Machine-learning estimates, not calculations

## zinc-blende SiGe (space group F-43m), interstitial F next to interstitial O, an ordered alloy
ML-estimated HSE06 results
binding energy (positive if they attract) (Fermi level at mid-gap): 0.48 eV

## CuAu-I ordered GaInAs$_{2}$ (space group P-4m2), Zr–Te complex ($\mathrm{Zr_{In}}$–$\mathrm{Te_{As}}$), compositionally ordered alloy
ML-HSE06 results
binding energy (positive if they attract) (Fermi level at the valence band's top): -0.35 eV

## monoclinic Ga$_{2}$O$_{3}$, vacancy–La complex ($\mathrm{Va_{Ga}}$–$\mathrm{La_{Ga}}$)
ML-estimated HSE06 results
binding energy (positive if they attract) (Fermi level at the host's own trapped hole's level): 0.52 eV

## monoclinic HfO$_{2}$, Br–Ag complex ($\mathrm{Br_{O}}$–$\mathrm{Ag_{Hf}}$)
estimated HSE06 results
binding energy (positive if they attract) (Ag_Hf(-3) + Br_O(+1) → Ag_Hf–Br_O(-2)): 1.92 eV